Estimated by a model fitted to DFT

{"formula": "LaZn₅(0001) (P6/mmm)/Mg(0001) (P6₃/mmc) interface", "xc": "ML-predicted r2SCAN+rVV10", "work of separation [J/m²]": 2.3}
{"formula": "Rb₂O(110) (Fm3̄m)/TlInS₂(0001) (P6₃/mmc) interface", "xc": "ML-predicted r2SCAN+rVV10", "work of separation [J/m²]": 0.6}
{"formula": "Pt(111) on VSi2(11−21) (C40 structure)", "xc": "ML-predicted r2SCAN+rVV10", "remark": "this method has passed no lab check, and failed one on pairs that react", "work of separation [J/m²]": 4.6}
{"formula": "CaGe₂O₅(100) (P1̄)/TlI(010) (Cmcm) interface", "xc": "ML-predicted r2SCAN+rVV10", "work of separation [J/m²]": 0.5}
{"formula": "Ti₂N(111) (P4₂/mnm)/PtTe(0001) (R3̄m) interface", "xc": "ML-predicted r2SCAN+rVV10", "work of separation [J/m²]": 2.2}
{"formula": "KHoS₂(0001) (R3̄m)/InSe(0001) (R3m) interface", "xc": "ML-predicted r2SCAN+rVV10", "work of separation [J/m²]": 0.2}
{"formula": "FeB(001) (Pnma)/CoSi₂(110) (Fm3̄m) interface", "xc": "ML-predicted r2SCAN+rVV10", "work of separation [J/m²]": 3.6}
{"formula": "ZrRu(100) (Pm3̄m)/Zr₂Ni(211) (I4/mcm) interface", "xc": "ML-predicted r2SCAN+rVV10", "work of separation [J/m²]": 4.7}
{"formula": "rock salt-type KCl(110)–Y(0001) interface", "xc": "ML-predicted r2SCAN+rVV10", "remark": "this method failed a lab check: a work of adhesion's change between two substrates", "work of separation [J/m²]": 0.7}
{"formula": "Bi(011̄2) (R3̄m)/MnIr(101) (P4/mmm) interface", "xc": "ML-predicted r2SCAN+rVV10", "work of separation [J/m²]": 2}
{"formula": "Y₂C(0001) (R3̄m)/TaB(010) (Cmcm) interface", "xc": "ML-predicted r2SCAN+rVV10", "work of separation [J/m²]": 3.6}
{"formula": "Li₂AgSb(110) (F4̄3m)/CsS(101) (Immm) interface", "xc": "ML-predicted r2SCAN+rVV10", "work of separation [J/m²]": 0.5}